Machine-learning estimates, not calculations

| Crystal | Method | Remark | Work of separation [J/m²] |
|---|---|---|---|
| P63/mmc Nb2GaC(10-10) on Pm-3m TiRu(110) | surrogate r2SCAN+rVV10 | - | 2.8 |
| hexagonal AlB2 (10-11) covered by orthorhombic Hf3AlN (001) | surrogate r2SCAN+rVV10 | - | 3.3 |
| hexagonal CrSi2 (10-10) covered by tetragonal CdZnTe2 (100) [zincblende (110)] | surrogate r2SCAN+rVV10 | - | 1.5 |
| cubic CuCl (110) covered by monoclinic PbTi3O7 (100) | surrogate r2SCAN+rVV10 | - | 0.6 |
| hexagonal FeSn (0001) covered by L21 Co2FeAl (111) | surrogate r2SCAN+rVV10 | - | 4.2 |
| P-3m1 Ta2C(10-10) on P4132 Mo3Al2C(100) | surrogate r2SCAN+rVV10 | - | 5.8 |
| cubic Pd16S7 (110) covered by D0a TaNi3 (010) | surrogate r2SCAN+rVV10 | - | 4.1 |
| hexagonal InN (10-10) covered by orthorhombic Cu3Sn (100) | surrogate r2SCAN+rVV10 | this method failed a lab check: work of separation | 1.7 |